Values estimated by a neural network for materials that may not exist:

We ran ML-r²SCAN+rVV10 on the (001) AlGa₂O₈ surface [C2/m] and found that its ionization energy is 7.1 eV.